{"formula": "W₅Si₃/Si(001) interface, with interfacial Ti", "xc": "ML-r2SCAN with HSE06 band edges", "remark": "this method failed a lab check", "φBn [eV]": 0.52}
{"formula": "TaNi₃/Si(110) interface, with interfacial Sr", "xc": "ML-r2SCAN with HSE06 band edges", "remark": "this method failed a lab check", "φBn [eV]": 0.43}
{"formula": "Nb3Au on ZnO(0001)", "xc": "ML-r2SCAN with HSE06 band edges", "remark": "this method failed a lab check", "φBn [eV]": -0.69}
{"formula": "Ni2P on H-terminated diamond(111)", "xc": "ML-r2SCAN with HSE06 band edges", "remark": "this method failed a lab check", "φBn [eV]": 4.85}
{"formula": "VNi₂Ga/BeTe(001) interface", "xc": "ML-r2SCAN with HSE06 band edges", "remark": "this method failed a lab check", "φBn [eV]": 1.91}
{"formula": "OsO2 on Ge(111)", "xc": "ML-r2SCAN with HSE06 band edges", "remark": "this method failed a lab check", "φBn [eV]": 0.43}
{"formula": "Ti2Pd3 on GaAs(001)", "xc": "ML-r2SCAN with HSE06 band edges", "remark": "this method failed a lab check", "φBn [eV]": 0.60}
{"formula": "TiSe/Si(001) interface", "xc": "ML-r2SCAN with HSE06 band edges", "remark": "this method failed a lab check", "φBn [eV]": 0.50}
{"formula": "LaTe/ZnTe(001) interface", "xc": "ML-r2SCAN with HSE06 band edges", "remark": "this method failed a lab check", "φBn [eV]": 0.96}
{"formula": "TiZn₃/AlGaN₂(0001̄) interface", "xc": "ML-r2SCAN with HSE06 band edges", "remark": "this method failed a lab check", "φBn [eV]": 1.90}
{"formula": "Sc₃CoC₄/InAlP₂(001) interface", "xc": "ML-r2SCAN with HSE06 band edges", "remark": "this method failed a lab check", "φBn [eV]": 0.84}
{"formula": "CrGe/Si(111) interface", "xc": "ML-r2SCAN with HSE06 band edges", "remark": "this method failed a lab check", "φBn [eV]": 0.42}
{"formula": "Pt₂Ge/6H-SiC(0001) interface", "xc": "ML-r2SCAN with HSE06 band edges", "remark": "this method failed a lab check", "φBn [eV]": 1.51}
{"formula": "Au2Ga on Si(111)", "xc": "ML-r2SCAN with HSE06 band edges", "remark": "this method failed a lab check", "φBn [eV]": 0.77}
{"formula": "YIn/F-terminated diamond(111) interface", "xc": "ML-r2SCAN with HSE06 band edges", "remark": "this method failed a lab check", "φBn [eV]": 0.41}
{"formula": "Hf₂Ga₃/AlN(101̄0) interface", "xc": "ML-r2SCAN with HSE06 band edges", "remark": "this method failed a lab check", "φBn [eV]": 2.50}